{"formula": "BaPtOF4", "sg": "Pbcm", "case": "(010) surface, from the bulk band edges", "xc": "ML-r2SCAN+U", "VBM depth below vacuum [eV]": 6.41}
{"formula": "Sr3Al2O6(001)", "sg": "#14", "case": "from the bulk band edges", "xc": "ML-HSE", "VBM depth below vacuum [eV]": 5.58}